Machine-learning estimates, not calculations

- I-4 ZnIn2Se4(100) on P-4m2 Si3Ge(110) [diamond structure (100)]: surrogate r²SCAN+rVV10 interfacial work of separation 1.18 J m-2
- NbGe2(10-11)/WS2(0001) junction: surrogate r²SCAN+rVV10 (remark: this method failed a lab check: work of separation) interfacial work of separation 0.43 J m-2
- CuAl2-type Mo2B(101) with an Ir(111) overlayer: surrogate r²SCAN+rVV10 (remark: this method has passed no lab check, and failed one on pairs that react) interfacial work of separation 5.18 J m-2
- fluorite-type NiSi2(110) with a W(110) overlayer: surrogate r²SCAN+rVV10 (remark: this method has passed no lab check, and failed one on pairs that react) interfacial work of separation 4.43 J m-2
- Pt3Si(10-1)/SnO(001) junction: surrogate r²SCAN+rVV10 (remark: this method failed a lab check: work of separation) interfacial work of separation 1.29 J m-2
- CuAl2-type Mo2B(101) with a Pd(111) overlayer: surrogate r²SCAN+rVV10 (remark: this method has passed no lab check, and failed one on pairs that react) interfacial work of separation 4.53 J m-2
- SrWO4(001)/Cu3NbSe4(100) junction: surrogate r²SCAN+rVV10 interfacial work of separation 0.62 J m-2
- Pnma IrSi(011) on I41/a BaWO4(101): surrogate r²SCAN+rVV10 (remark: this method failed a lab check: work of separation) interfacial work of separation 0.8 J m-2
- Sn-terminated orthorhombic perovskite-type CaSnO3(010) with a Ni(001) overlayer: surrogate r²SCAN+rVV10 (remark: this method failed a lab check: a work of adhesion's change between two substrates) interfacial work of separation 2.36 J m-2
- R32 Ni3S2(10-11) on F-43m BeTe(100): surrogate r²SCAN+rVV10 (remark: this method failed a lab check: work of separation) interfacial work of separation 1.29 J m-2
- R-3m TlBiS2(10-14) on I4/mmm Nd2O2Te(103): surrogate r²SCAN+rVV10 interfacial work of separation 0.91 J m-2
- Ibam Ba2ZnBi2(010) on R-3m BaTiF6(01-12): surrogate r²SCAN+rVV10 interfacial work of separation 0.6 J m-2
- TiAl-terminated antiperovskite-type Ti3AlN(111) with a K(110) overlayer: surrogate r²SCAN+rVV10 (remark: this method has passed no lab check, and failed one on pairs that react) interfacial work of separation 1.02 J m-2
- Pr2O2S(0001)/AgLaOS(001) junction: surrogate r²SCAN+rVV10 interfacial work of separation 0.79 J m-2
- Ti2AlC(0001)/ScSi(001) junction: surrogate r²SCAN+rVV10 interfacial work of separation 3.2 J m-2
- PdAs2(110)/GaF3(10-14) junction: surrogate r²SCAN+rVV10 (remark: this method failed a lab check: work of separation) interfacial work of separation 0.76 J m-2
- InTe(100)/PdS(101) junction: surrogate r²SCAN+rVV10 (remark: this method failed a lab check: work of separation) interfacial work of separation 1.03 J m-2
- Pt(111)/HfO2(011) [Pbca] junction: surrogate r²SCAN+rVV10 (remark: this method failed a lab check: work of separation) interfacial work of separation 1.58 J m-2
- CaAg(001)/Ag3Sn(100) junction: surrogate r²SCAN+rVV10 interfacial work of separation 1.66 J m-2
- MgGeAs2(001)/BaCeO3(010) junction: surrogate r²SCAN+rVV10 interfacial work of separation 1.15 J m-2
- ZrB2(10-11)/TaSe3(001) junction: surrogate r²SCAN+rVV10 interfacial work of separation 1.56 J m-2
- HoHg(100)/CdF2(110) junction: surrogate r²SCAN+rVV10 (remark: this method failed a lab check: work of separation) interfacial work of separation 3.6 J m-2
- P63/mmc WS2(0001) on Pa-3 RuTe2(111): surrogate r²SCAN+rVV10 interfacial work of separation 0.27 J m-2
- CuAl(10-1)/TeO3(0001) junction: surrogate r²SCAN+rVV10 (remark: this method failed a lab check: work of separation) interfacial work of separation 4.83 J m-2
- P4/nmm TaMoN(001) on P6/mmm NbAu2(10-10): surrogate r²SCAN+rVV10 interfacial work of separation 2.79 J m-2
- Fm-3m ZrC(100) on Ibam Ba2ZnAs2(010): surrogate r²SCAN+rVV10 (remark: this method failed a lab check: work of separation) interfacial work of separation 0.7 J m-2
- C2/m Pt3Si(10-1) on P63/mmc V2AlC(0001): surrogate r²SCAN+rVV10 interfacial work of separation 4.6 J m-2
- NiTe2(0001)/ThOS(001) junction: surrogate r²SCAN+rVV10 (remark: this method failed a lab check: work of separation) interfacial work of separation 0.35 J m-2
- ErMg(111)/Nb(111) junction: surrogate r²SCAN+rVV10 interfacial work of separation 3.08 J m-2
- BaPd(010)/DyH2(110) junction: surrogate r²SCAN+rVV10 interfacial work of separation 0.81 J m-2
- AlP(110)/LaScO3(100) junction: surrogate r²SCAN+rVV10 interfacial work of separation 2.03 J m-2
- Li(110)/Ru2Si(010) junction: surrogate r²SCAN+rVV10 interfacial work of separation 2.4 J m-2